| compound | symmetry | system | theory | remark | result |
|---|---|---|---|---|---|
| monoclinic Np2PdS6 | C2/m | Mn_Np center, in the growth that favours it most | ML-r2SCAN+rVV10 with HSE06 band edges | further charges may be stable | formation energy with the Fermi level at midgap 1.38 eV |
| monoclinic CuBeGaSe3 | Cm | O_Be center, in the growth that favours it most | ML-r2SCAN with HSE06 band edges | further charges may be stable | formation energy with the Fermi level at midgap 2.54 eV |
| chalcopyrite ZnGeN2 | - | Li_Zn center | an ML model of the study of a defect (r2SCAN, against HSE06's band edges) | further charges may be stable | defect formation energy for a midgap Fermi level, minimized over the allowed atomic chemical potentials 1.36 eV |
| monoclinic K4In3AlP4 | C2 | V_In center, in the growth that favours it most | ML-r2SCAN+rVV10 with HSE06 band edges | further charges may be stable | formation energy with the Fermi level at midgap 1.95 eV |
| Bi2O3 | Pccn | interstitial F, in the growth that favours it most | ML-r2SCAN with HSE06 band edges | further charges may be stable | formation energy with the Fermi level at midgap 0.67 eV |
| trigonal BaAg2Te2 | P-3m1 | Bi_Te center | an ML model of the study of a defect (r2SCAN, against HSE06's band edges) | further charges may be stable | defect formation energy for a midgap Fermi level, minimized over the allowed atomic chemical potentials 1.48 eV |
| trigonal BaCa2P2 | P-3m1 | V_P center, in the growth that favours it most | ML-r2SCAN+rVV10 with HSE06 band edges | further charges may be stable | formation energy with the Fermi level at midgap 0.43 eV |
| monoclinic Lu(SeO3)F | P2_1/m | N_O center, in the growth that favours it most | ML-r2SCAN with HSE06 band edges | further charges may be stable | formation energy with the Fermi level at midgap 3.97 eV |
| orthorhombic SrNb2O4 | Pbcm | S_i center, in the growth that favours it most | ML-r2SCAN with HSE06 band edges | further charges may be stable | formation energy with the Fermi level at midgap 3.25 eV |
| monoclinic YNbO4 | C2/c | H_O center, in the growth that favours it most | ML-r2SCAN with HSE06 band edges | further charges may be stable | formation energy with the Fermi level at midgap 0.28 eV |
| orthorhombic CaGa2S4 | Fddd | N_S center, in the growth that favours it most | ML-r2SCAN with HSE06 band edges | further charges may be stable | formation energy with the Fermi level at midgap 1.96 eV |
| orthorhombic GaVO4 | Cmcm | Cl_O center, in the growth that favours it most | ML-r2SCAN with HSE06 band edges | further charges may be stable | formation energy with the Fermi level at midgap 1.47 eV |